## Bi(01-12)/InF3(11-20) interface, fit 3
ML-r2SCAN+rVV10 results
remark: this method failed a lab check
work of separation: 0.4 J/m²